# Values estimated by a neural network

Compound & Space group & Case & Functional & Remark & Result \\
\hline
Cu5O4 & P2/m & - & ML-r2SCAN+U and HSE06 & - & electronic permittivity 6.14 \\
Hf4InC2Te & P-6m2, hexagonal & - & ML-DFT (r2SCAN) & - & plasma frequency 3.54 eV \\
SrSn0.5Ti0.5O3/YSc0.5In0.5O3 heterojunction on KTa0.5Nb0.5O3(001) & - & - & an ML model of a dielectric-dependent hybrid + spin-orbit coupling & this method failed a lab check & hole barrier from the first layer into the second -0.20 eV \\
Ga0.7Zn0.3O1.35/GaN & - & - & ML-r2SCAN with hybrid band edges & a learned potential made the glass; this method failed a lab check & electron barrier 0.17 eV \\
Sr3Mg7Zn4 & Immm & (013) surface & ML-DFT (r2SCAN) & - & work function 3.13 eV \\
Ra3Si6Te4Pd2 & R3m, rhombohedral & (11-23)-oriented surface & ML-DFT (r2SCAN) & - & surface energy 0.44 J/m² \\
CdNi2SO6 & R3, rhombohedral & - & ML-r2SCAN+U & - & electron effective mass 0.48 electron masses \\
Ba2S3 & P-6, hexagonal & - & ML-DFT (r2SCAN) & - & electronic permittivity by r2SCAN 4.81 \\
hafnium(II) oxide & Cmcm, orthorhombic & (100)-oriented surface & ML-DFT-PBEsol & - & work function 3.26 eV \\
Ba3MgO5 & P4/ncc & neutral O vacancy, O-rich & ML-r2SCAN+rVV10 & - & formation energy 0.77 eV \\
Bi16O25 & P1, triclinic & - & ML-DFT (r2SCAN) & - & static dielectric constant 42.5 \\
Pt(111)/ML GeS contact & - & - & ML-r2SCAN+rVV10 & - & unrelaxed work of separation 2.30 J/m² \\
scandium & P63/mmc, hexagonal & dilute limit of As doping & ML-DFT (r2SCAN) & - & heat of solution from its element -2.27 eV \\
monolayer MoSi2N4 on Sb(01-12) & - & - & ML-r2SCAN+rVV10 & - & unrelaxed work of separation 0.31 J/m² \\
K2CdSbH & P21/m, monoclinic & - & ML-hybrid DFT (HSE06) & - & predicted band gap 1.84 eV \\
amorphous SiO2/HfO2 with an oxide layer of 75% B and 25% Ho & - & - & ML-DFT (r2SCAN) & a learned potential made the glass; this method failed a lab check; the HfO2 is largely crystalline & threshold shift -0.215 V \\
amorphous Hf–P–Se (45 at.% Hf, 14 at.% P and 41 at.% Se) & - & - & ML-r2SCAN+rVV10 & a learned potential made the glass & density 9.40 g/cm³ \\
Cs2Ga2TeSe3 & C2 & Se vacancy & ML-DD-RSH-CAM & further charges may be stable & transition level above valence band (0/-1) 2.80 eV \\
Cd0.625Mg0.375Se0.875Te0.125/InAs on GaSb(001) & - & - & ML-HSE06 + spin-orbit coupling & this method failed a lab check & electron barrier from the first layer into the second -0.71 eV \\
LiZnF3 & R3c & - & ML-DFT (r2SCAN) & - & bulk modulus 83 GPa \\
SrBi3Fe3SiO12 & R3, rhombohedral & - & ML-r2SCAN+U & - & bulk modulus 100 GPa \\
Bi4Se3(0001)/SrMg2Sb2(0001) junction & - & - & ML-r2SCAN+rVV10 & this method failed a lab check & work of separation 0.47 J/m² \\
Si0.71875Ge0.21875Sn0.0625/Si0.90625Sn0.09375 on GaAs(110) & - & - & ML-HSE06 + spin-orbit coupling & this method failed a lab check & electron barrier from the first layer into the second -0.09 eV \\
amorphous Al47Hf34La19 oxide & - & - & ML-r2SCAN+rVV10 & a learned potential made the glass & Young's modulus 126 GPa \\
GdScWO6 & C2/c, monoclinic & - & ML-DFT (r2SCAN) & - & predicted band gap 3.72 eV \\
LaMn3Ga2O9 & Ibam, orthorhombic & - & ML-r2SCANh & without LO-TO splitting & highest zone-center phonon 739 cm⁻¹ \\
a-SiO2/a-HfO2 heterostructure with a ternary oxide interlayer of 75 cation% Rb and 25 cation% Tc & - & - & ML-DFT (r2SCAN) & a learned potential made the glass; this method failed a lab check; the HfO2 is largely crystalline & threshold shift -1.511 V \\
Cu(111)/PbF2(110) stack & - & - & ML-r2SCAN+rVV10 with HSE06 band edges & - & electron barrier 2.46 eV \\
CH6O8P2Pu & P21/c & - & ML-r2SCAN+rVV10 & without LO-TO splitting & highest zone-center phonon 3542 cm⁻¹ \\
K6La3BSb4O15 & P-3m1, trigonal & - & ML-DFT (r2SCAN) & - & electron effective mass 1.08 electron masses \\
Fe–Bi–B glass (53 at.% Fe, 10 at.% Bi and 37 at.% B) & - & - & ML-DFT (r2SCAN) & a learned potential made the glass; the modulus is about 15% above a fully relaxed glass's & Young's modulus 142 GPa \\
Ba3TaAl2GaPb2O14 & P1, triclinic & - & ML-r2SCANh & without LO-TO splitting & highest zone-center phonon 840 cm⁻¹ \\